AgCo2F11 in I4/mcm by ML-r²SCAN shifted to the HSE06 gap -> refractive index at long wavelengths 2.1
Ba3SiO5 in P-3m1, trigonal, at 300 K by ML-r2SCAN -> tunnelling percent of conductivity 27
AsUTe in P4/nmm, tetragonal by ML-r²SCAN+rVV10 -> width of hyperbolic range 0.19 eV
Pd3Sn4Zn5Y5 in P2/m, monoclinic by ML-r2SCAN -> lowest plasma frequency 2.2 eV
MoZrC2 in R3m, rhombohedral by ML-r2SCAN -> vibrational free energy (100 K) 77 meV/atom
HgH in I4/mmm, tetragonal by ML-r²SCAN+rVV10 -> hole density of states mass 1.2 m_e
Co2Mg9La3Si4 in P6/mmm, hexagonal by ML-r2SCAN -> largest spin moment within a sphere 1.3 μB
Ca3Al2Si3O12 in Ia-3d by ML-r2SCAN -> electron density of states mass 0.5 m_e
MnRb2I4 in P21/m, monoclinic by ML-r²SCAN+U+rVV10 -> largest atomic moment 4 μB
InPd4Sc5 in P4/mmm, tetragonal by ML-r2SCAN -> interband ε2 (3 eV) 6.1
Y8Fe4B8IrRh3N8 in P-4m2, tetragonal by ML-r2SCAN -> states at Fermi level 0.20 per eV per atom